Na2O(111) covered by Au(001)
functional: ML-r2SCAN+rVV10 with HSE06 band edges
Schottky barrier Φ_n: 2.60 eV